Estimates for ideal, clean interfaces

compound  theory  remark  work of separation [J/m²]
Pm-3m TbZn(100) on Fm-3m Al(111)  ML-estimated r2SCAN+rVV10  -  2.46
tetragonal CoPt(100) on cubic BeTe(111)A  ML-estimated r2SCAN+rVV10  this method failed a lab check: work of separation  2.19
Fm-3m LuN(100) on I4/mmm Sr2TiO4(001)  ML-estimated r2SCAN+rVV10  -  0.78
cubic GaN(100) on cubic TaRuSb(110)  ML-estimated r2SCAN+rVV10  -  3.88
orthorhombic RuB₂(100) on cubic Al(100)  ML-estimated r2SCAN+rVV10  -  2.78
orthorhombic BaPd(010) on cubic YB₆(110)  ML-estimated r2SCAN+rVV10  -  2.09
hexagonal Ti₃Al(0001) on TaN(101̄0) [P6̄m2]  ML-estimated r2SCAN+rVV10  -  3.81
R-3m CaCN2(01-12) on Fm-3m KCl(110)  ML-estimated r2SCAN+rVV10  -  0.35
tetragonal MgF₂(110) on hexagonal CdS(112̄0)  ML-estimated r2SCAN+rVV10  -  0.33
Pbcn V2C(110) on Fm-3m Co(100)  ML-estimated r2SCAN+rVV10  -  4.89
tetragonal MgSb₂O₆(101) on monoclinic AlWO₄(201̄)  ML-estimated r2SCAN+rVV10  -  0.57
cubic Cu(110) on tetragonal TaNi₂(112)  ML-estimated r2SCAN+rVV10  -  3.87
CoAl(110) on top of Ni₂Si(101) (Co2Si structure)  ML-estimated r2SCAN+rVV10  this method has passed no lab check, and failed one on pairs that react  3.68
Na(110) on top of ScPO₄(100) (zircon structure)  ML-estimated r2SCAN+rVV10  this method failed a lab check: a work of adhesion's change between two substrates  0.65
P42/nmc Nb4O5(201) on R-3m CdCl2(0001)  ML-estimated r2SCAN+rVV10  this method failed a lab check: work of separation  0.46
R-3m RbLuS2(10-14) on P63/mmc WSe2(0001)  ML-estimated r2SCAN+rVV10  -  0.34